Estimates, from a fitted model

For each compound: ML-estimated lattice constant c [Å]; ML-estimated bulk modulus [gigapascals]; ML-estimated fusion temperature [K]
I4/mmm NdCo11Ge: 5.9 145 1500
R-3m BaSb2As2O11: 18.3 56 1500
I4/m Ca4.2Ni4.8Zn4: 6.3 66 1000
P-3m1 Cs3YbV2O8: 8.6 51 1600
R-3 Mn2VSbO6: 12.9 142 1600
I4/mmm PrP2Cu2: 9.5 99 1600
I4/mmm EuAg4Cd2: 7.6 63 930
P6_3/mcm Nd3HfAs5: 6.8 86 2000